According to ML-DFT (r2SCAN), Fr2Rb4Zn2O5 (C2/m) has a hole mass of 12 m_e.